Calculated results with some random noise added

- zinc-blende BAs, Be_B-V_B pair: approximate HSE06 neutral complex dissociation energy 0.02 eV
- silicon, substitutional nitrogen on the silicon sublattice beside an indium atom occupying a silicon site: approximate HSE06 fixed-charge binding energy for In_Si(-1) + N_Si(+1) → In_Si–N_Si(0) 1.88 eV
- bixbyite Sc2O3, N_O-V_Sc pair: approximate HSE06 fixed-charge binding energy (q = 0) 4.57 eV
- zinc-blende SiC, single N atom replacing C directly beside the H_i defect: approximate HSE06 binding energy of the neutral pair 1.81 eV
- monoclinic ZrO2, one F atom in place of a host O atom next to substitutional Sr on the Zr site: approximate HSE06 (remark: the host may rearrange around F_O–Sr_Zr(+1); the host may rearrange around Sr_Zr(0)) pair binding energy at total charge +1 0.23 eV
- A-type La2O3, first-neighbour pair formed by a vacancy on the O sublattice and the N_O substitutional defect: approximate HSE06 (remark: N_O–v_O(+6) has rearranged away from the named sites; N_O–v_O(+6) may not be converged; N_O(+4) may not be converged; a level of N_O–v_O may be missing) energy lowering upon pairing, N_O(+4) + v_O(+2) → N_O–v_O(+6) -0.61 eV
- 2H-MoS2 (P63/mmc), first-neighbour pair formed by Cl occupying one S site and Re at a site normally held by Mo: approximate HSE06 (remark: the donor level of Re_Mo is probably too deep) energy released by the reaction Cl_S(0) + Re_Mo(0) → Cl_S–Re_Mo(0) 0.03 eV
- wurtzite ZnO (P63mc), Al-on-Zn substitution adjacent to one H atom in an interstitial position: approximate HSE06 binding energy of the neutral pair -0.75 eV
- low quartz (SiO2), complex of C replacing an O atom and Sn on the Si site: approximate HSE06 (remark: C_O–Sn_Si(-2) has rearranged away from the named sites) binding energy of the pair in charge state -2 1.04 eV
- In0.5Ga0.5As, with In and Ga in alternate (001) planes (the real alloy is mostly random), Sn_In-Zn_Ga complex: approximate HSE06 binding energy (Fermi level at mid-gap) 0.43 eV
- α-Al2O3, N on the O site beside a F_O substitution: approximate HSE06 neutral-state association energy 5.55 eV
- wurtzite GaN, Mn_Ga-Sc_Ga pair: approximate HSE06 binding energy (positive if they attract) (Mn_Ga(0) + Sc_Ga(0) → Mn_Ga–Sc_Ga(0)) 0.47 eV